The room-temperature ML-estimated resistivity for In8Cu4La is approximately 25.4 μΩ cm.

The room-temperature ML-estimated resistivity for LaGe2Pt4Au is approximately 87 μΩ cm.